Estimated by a model fitted to DFT

Formula & Space group & System & Method & Remark & Result \\
\hline
alpha-quartz silica & P3221, No. 154 & Ga_Si-P_O associate & estimated HSE06 hybrid DFT & - & pair binding energy (neutral defects, positive = bound) 3.59 eV \\
HfO2 & Pca21 & Be on Hf's site next to a vacancy of O & estimated HSE06 hybrid DFT & shallow levels aren't counted & transition level ε(-1/0) measured from the VBM 4.65 eV \\
α-alumina & - & Cl_O-Cr_i associate & surrogate HSE06 hybrid DFT & - & pair binding energy ((Cl_O–Cr_i)[+2] formed from Cl_O[+1] + Cr_i[+1], positive = bound) -0.27 eV \\
4H-silicon carbide & - & As_C-Ba_C associate & ML-HSE06 hybrid DFT & - & pair binding energy ((As_C–Ba_C)[+1] formed from As_C[+1] + Ba_C[0], positive = bound) 0.45 eV \\
h-BN & P63/mmc & N on B's site next to Nb on B's site & ML-estimated HSE06 hybrid DFT & - & pair binding energy ((N_B–Nb_B)[-2] formed from N_B[-1] + Nb_B[-1], positive = bound) 2.47 eV \\
wurtzite gallium nitride & P63mc, No. 186 & Sr_Ga-Va_N associate & surrogate HSE06 hybrid DFT & - & pair binding energy ((Sr_Ga–Va_N)[0] formed from Sr_Ga[-1] + Va_N[+1], positive = bound) 1.68 eV \\
wurtzite beryllium oxide & - & diffusion of interstitial Ru, doubly positive & estimated HSE06 hybrid DFT & - & migration barrier 2.31 eV \\
diamond-cubic germanium & - & migration of the Br_Ge–Va_Ge pair, doubly positive & surrogate r2SCAN meta-GGA & - & migration barrier 1.57 eV \\
diamond cubic silicon & - & Ge_Si-Sc_Si associate & ML-predicted HSE06 hybrid DFT & - & pair binding energy (Fermi energy at mid-gap, positive = bound) 0.1 eV \\
m-zirconia & - & Cu_i-Li_i associate & ML-HSE06 hybrid DFT & shallow levels aren't counted & transition level ε(+2/+3) measured down from the CBM 3.1 eV \\
HfZrO4 (HZO) & Pc, No. 7 & Ge_Hf-O_i associate, ordered alloy & estimated HSE06 hybrid DFT & - & pair binding energy (Fermi energy at the conduction band edge, positive = bound) 0.2 eV \\
Y2O3 & Ia-3 & B migration by the vacancy mechanism, bixbyite, on Y's site, paired with a vacancy of Y, charge -3 & ML-estimated HSE06 hybrid DFT & - & migration barrier 2.4 eV \\
tetragonal SrTiO3 & I4/mcm & C on O's site next to Sc on Ti's site & ML-HSE06 hybrid DFT & - & pair binding energy ((C_O–Sc_Ti)[+3] formed from C_O[+4] + Sc_Ti[-1], positive = bound) 0.18 eV \\
beta-gallium oxide & - & N_O-Te_O associate & ML-estimated HSE06 hybrid DFT & shallow levels aren't counted & transition level ε(-1/+1) measured down from the CBM 1.57 eV \\
bixbyite scandium oxide & - & diffusion of interstitial Zr, doubly positive & surrogate r2SCAN meta-GGA & - & migration barrier 2.19 eV \\